Surrogate-model predictions

Within surrogate HSE06, the B_Si–Se_O center in alpha-quartz silicon(IV) oxide is found to have an Eb ((B_Si-Se_O) (q = +1) from B_Si (q = 0) + Se_O (q = +1), energy cost of separating the pair) of 3.31 eV.
Within ML-HSE06, the N_F–N_F center in cubic calcium difluoride (remark: shallow levels aren't counted) is found to have a (−1/−2) CTL above the VBM of 5.39 eV.
As on O's site next to interstitial Cr in MgO (Fm-3m) was studied in ML-estimated HSE06, where its Eb ((As_O-Crᵢ) (q = 0) from As_O (q = -1) + Crᵢ (q = +1), energy cost of separating the pair) equals 1.16 eV.
Si on Ga's site next to interstitial Co in wurtzite GaN (P63mc) was studied in ML-estimated HSE06, where its Eb (neutral defects, energy cost of separating the pair) equals -0.5 eV.
Within ML-HSE06, the S_O–Beᵢ center in beta-gallium sesquioxide is found to have an Eb ((S_O-Beᵢ) (q = +2) from S_O (q = 0) + Beᵢ (q = +2), energy cost of separating the pair) of -0.04 eV.
Within estimated HSE06, the Ag_Hf–B_Zr center in ordered Hf₀.₅Zr₀.₅O₂ (No. 7) (chemically ordered alloy) is found to have an Eb ((Ag_Hf-B_Zr) (q = -1) from Ag_Hf (q = -1) + B_Zr (q = 0), energy cost of separating the pair) of 1.25 eV.
Within ML-estimated HSE06, the N_O–Niᵢ center in cuprite (red copper oxide) (remark: shallow levels aren't counted) is found to have an acceptor ionization energy (0/−1) of 1.59 eV.
Sc on W's site next to interstitial N in 2H-WS2 (P63/mmc) was studied in estimated HSE06, where its Eb ((Sc_W-Nᵢ) (q = -1) from Sc_W (q = -1) + Nᵢ (q = 0), energy cost of separating the pair) equals 1.18 eV.
The B_Ge–Cu_Si center in zinc blende Si₀.₅Ge₀.₅ (chemically ordered alloy) was studied in surrogate HSE06 (remark: shallow levels aren't counted), where its (−2/−3) CTL above the VBM equals 0.96 eV.
Y on Ge's site next to interstitial F in alpha-quartz GeO2 (P3121) was studied in surrogate HSE06, where its Eb ((Y_Ge-Fᵢ) (q = +1) from Y_Ge (q = +1) + Fᵢ (q = 0), energy cost of separating the pair) equals 1.43 eV.
A complex of aluminum-site scandium and an interstitial vanadium atom in theta-aluminum(III) oxide was studied in ML-estimated HSE06, where its Eb ((Sc_Al-vanadiumᵢ) (q = +1) from Sc_Al (q = 0) + vanadiumᵢ (q = +1), energy cost of separating the pair) equals 0.26 eV.
The C_Ga–Sc_Ga center in zinc blende gallium monoarsenide (No. 216) was studied in ML-estimated HSE06, where its Eb ((C_Ga-Sc_Ga) (q = +1) from C_Ga (q = +1) + Sc_Ga (q = 0), energy cost of separating the pair) equals 0.2 eV.
Within estimated HSE06, the Ag_Hf–C_O center in monoclinic hafnium(IV) oxide (No. 14) is found to have an Eb ((Ag_Hf-C_O) (q = +1) from Ag_Hf (q = -3) + C_O (q = +4), energy cost of separating the pair) of 4.36 eV.
Within ML-predicted HSE06, the Sn_C–Nᵢ center in 4H-carborundum (No. 186) (remark: shallow levels aren't counted) is found to have an acceptor ionization energy (0/−1) of 1.95 eV.
Within ML-predicted HSE06, the Al_C–Cr_C center in diamond (carbon) (remark: shallow levels aren't counted) is found to have a (+2/+1) CTL above the VBM of 0.01 eV.
Interstitial chromium diffusion in zinc blende boron nitride (+2 charge state) was studied in ML-predicted HSE06, where its migration barrier equals 2.57 eV.